BaZn(CN2)2 (Pbca), (410) surface, from the bulk band edges / ML-HSE06 / ionization potential: 6.17 eV
BaSrGe2Se4 (P-31m) / ML-HSE06 / predicted band gap Eg: 1.93 eV